Estimated by a model fitted to DFT

Within ML-predicted HSE06, the nearest-neighbour pair of Ti occupying one Al site and the Fe_Al substitutional defect in wurtzite AlN is found to have a neutral binding energy of 1.01 eV.